Approximate values: calculated results with some random noise added.

Approximate r²SCAN with HSE06 band edges puts the electron barrier for a hafnium dihydride contact to 4H-SiC(0001̄) (remark: this method failed its lab check) at about 1.6 eV.
When C on O's site next to Li on Ga's site in β-Ga2O3 (C2/m) (remark: C_O–Li_Ga(-1) has rearranged away from the named sites; C_O–Li_Ga(-2) has rearranged away from the named sites) is treated with approximate hybrid DFT (HSE06), the transition level below conduction band (-1/-2) is 0.46 eV.
In the case of the orthorhombic Y₃GaO₆(110)/orthorhombic TaVO₅(100) interface, the work of separation from approximate r²SCAN+rVV10 is 1.52 J/m².
Approximate r²SCAN+rVV10 puts the unrelaxed work of separation for single-layer arsenene in contact with tungsten(110) (remark: the sheet didn't stay whole) at about 3.0 J/m².
For the binding energy (positive if they attract) (Ti_Hf(0) + Y_Zr(-1) → Ti_Hf–Y_Zr(-1)) for the Ti_Hf–Y_Zr center in ordered Hf₀.₅Zr₀.₅O₂ (Pc, atomically ordered alloy), the approximate PBE0 value is about 0.11 eV.
For reference, the approximate hybrid DFT (HSE06) migration barrier (along [0 0 1]) for interstitial tin (Snᵢ) diffusion in zircon-type hafnium orthosilicate (4+ charge state) is about 1.39 eV.
System: the Al_Sc–V_Sc center in C-type scandia; functional: approximate DFT (r2SCAN); transition level above valence band (0/-3): about 0.92 eV.
Question: For interstitial bromine (Brᵢ) diffusion in bixbyite indium(III) oxide (1- charge state) (remark: In r2SCAN a form with the displaced host atom further from the guest, or the host further rearranged, lies up to 0.3 eV below the lowest compact form), what is the migration barrier (in all three dimensions) in approximate DFT (r2SCAN)? Answer: about 1.7 eV.
[approximate DFT (r2SCAN)] The unrelaxed work of separation for largely disordered CuHf on a-ZrO₂, with 2 O/nm² at the interface (remark: a learned potential made the glass) is about 4.75 J/m².
Going by approximate DFT (r2SCAN), the unrelaxed work of separation for crystalline Ta₃Ru on a-ZrO₂, with 4.5 O/nm² at the interface (remark: a learned potential made the glass) should be about 3.2 J/m².
Based on approximate HSE06 (VASP, unrelaxed, k points: 2), the shift of the electron barrier for silicon contacted by amorphous Ti₀.₅₀Si₀.₅₀ (sample 11) with As in place of Si at site 1 of plane 5 (4 neighboring Si atoms) is estimated at -0.86 eV.
Approximate DFT (r2SCAN) | Au on Si's site next to Te on Si's site in diamond cubic Si (Fd-3m) | lowest energy found relative to the nearest pair (charge -1, 3.85 Å apart) | 0.90 eV
